LiNb<sub>4</sub>Po<sub>2</sub>O<sub>6</sub> [No. 186] was studied in ML-r²SCAN, where its enthalpy of formation equals -2.0 eV per atom.